* Ca₂FeZn (No. 38): ML-r2SCAN Drude plasma frequency 2.7 eV
* Be₄ReB₅Pt₃W₂ (No. 156): ML-r2SCAN Drude plasma frequency 3.8 eV
* VPd₆Mn (No. 123): ML-r2SCAN Drude plasma frequency 3.6 eV
* Hf₃₀Zn₃Au₅O₂ (No. 146): ML-r2SCAN Drude plasma frequency 1.8 eV